Machine-learning estimates, not calculations

At the surrogate r2SCAN+rVV10 level, R-3m Sb(0001) on Pm-3m RuAl(100) shows an interface separation energy of 3.31 J/m^2. At the surrogate r2SCAN+rVV10 level, the Ir(111) [Fm-3m]/SiO2(001) [P41212] interface (remark: this method failed a lab check: work of separation) shows an interface separation energy of 1.84 J/m^2. At the surrogate r2SCAN+rVV10 level, the Ru(10-11) [P63/mmc]/Co2Si(100) [Pnma] interface shows an interface separation energy of 4.96 J/m^2. According to surrogate r2SCAN+rVV10, Fm-3m HgPo(110) on C2/m Zn2V2O7(110) (remark: this method failed a lab check: work of separation) has an interface separation energy of 0.39 J/m^2. According to surrogate r2SCAN+rVV10, the WB(001) [I41/amd]/CaS(100) [Fm-3m] interface (remark: this method failed a lab check: work of separation) has an interface separation energy of 0.69 J/m^2. According to surrogate r2SCAN+rVV10, Fm-3m Cs2PbCl6(100) on P-43m Cu3VS4(100) has an interface separation energy of 0.49 J/m^2. At the surrogate r2SCAN+rVV10 level, the IrO2(100) [P42/mnm]/MgAg(110) [Pm-3m] interface shows an interface separation energy of 3.76 J/m^2. At the surrogate r2SCAN+rVV10 level, P42/mnm IrO2(101) on I-42d AgInSe2(101) (remark: this method failed a lab check: work of separation) shows an interface separation energy of 1.11 J/m^2.